* Si-Ca-La-O glass (cation ratio Si:Ca:La = 71:20:9): ML-r²SCAN+rVV10 (remark: a learned potential made the glass) formation energy -3.1 eV/atom
* non-crystalline Ge-Se-Te (29 at.% Se and 25 at.% Te, balance Ge): ML-r²SCAN+rVV10 (remark: a learned potential made the glass) formation energy 0.0 eV/atom
* amorphous Se44Li29Ge20W7 oxide: ML-r²SCAN+rVV10 (remark: a learned potential made the glass) formation energy -1.6 eV/atom
* a-Co-Si-B (17 at.% Si and 7 at.% B, balance Co): ML-DFT-r2SCAN (remark: a learned potential made the glass) formation energy -0.1 eV/atom
* non-crystalline Ga-H (4 at.% H, balance Ga, 2.577 g/cc): ML-r²SCAN+rVV10 (remark: a learned potential made the glass) formation energy 0.2 eV/atom
* glassy boron silicon aluminum oxynitride (Si/(B+Si+Al) = 0.32, Al/(B+Si+Al) = 0.3, N/(N+O) = 0.18): ML-r²SCAN+rVV10 (remark: a learned potential made the glass) formation energy -2.5 eV/atom
* non-crystalline zirconium titanium yttrium hafnium oxide (Zr$_{0.41}$Ti$_{0.37}$Y$_{0.11}$Hf$_{0.11}$O$_{1.945}$): ML-r²SCAN+rVV10 (remark: a learned potential made the glass) formation energy -3.6 eV/atom
* amorphous Fe58P22B20: ML-DFT-r2SCAN (remark: a learned potential made the glass) formation energy -0.1 eV/atom